At the ML-r2SCAN level, La4Al3Ga9O24 (#1) (at 300 K) shows an isotopically pure lattice thermal conductivity of 1.56 W/(m K).
According to ML-r2SCAN, the (110) Cr4Si3 surface (#127) has a work function of 4.82 eV.